# Properties predicted by machine learning

La₇ScSiGe₅ (C2) was studied in ML-DFT (r2SCAN), where its ΔE_f equals -0.89 eV/atom.
Within ML-r2SCAN+rVV10, Pn-3m Cu2O(111) on 4H SiC(10-10), fit 3 (remark: this method failed a lab check) is found to have an interface separation energy of 2.79 J/m^2.
a P4₂/mnm TiO₂(110)/R-3m Bi₂Te₂S(0001) stack was studied in ML-r2SCAN+rVV10 with HSE06 band edges, where its E_v(TiO₂) - E_v(Bi₂Te₂S) equals -2.65 eV.
A (111)-oriented surface of InTiO₃ (P2/m) (from the bulk band edges) was studied in ML-r2SCAN+U, where its ionization energy equals 6.05 eV.
Dilute-limit V incorporation in Ca (Im-3m) was studied in ML-DFT (r2SCAN), where its ΔH_sol (elemental solute reference) equals 1.24 eV.
Within ML-DFT (r2SCAN), a (010)-oriented surface of BiPdTe (Pmn2₁) is found to have a workfunction of 4.68 eV.
A (100)-oriented surface of Ba₃Ca₅In₂O₁₁ (F-43m) (from the bulk band edges) was studied in ML-hybrid DFT (HSE06), where its ionization energy equals 4.54 eV.
Within ML-DFT (r2SCAN), the (01-1) surface of Sb4MgO8 (P1) is found to have an ionization energy of 5.75 eV.
the TiC(100)–GeSe monolayer interface was studied in ML-r2SCAN+rVV10 with HSE06 band edges (remark: this method failed a lab check), where its n-type SBH equals 1.25 eV.
A neutral Ir vacancy in Fe2Co8Ir14Pd7F (R3m) (Ir-rich) was studied in ML-DFT (r2SCAN), where its defect formation energy equals 0.85 eV.
Within ML-r2SCAN+rVV10, non-crystalline NbHfTaLuOx (Nb:Hf:Ta:Lu = 39:24:19:18) (remark: a learned potential made the glass) is found to have a formation energy per atom of -3.23 eV/atom.
Cr₃SnC (Cmcm) was studied in ML-DFT-PBEsol, where its shear elastic modulus equals 86 GPa.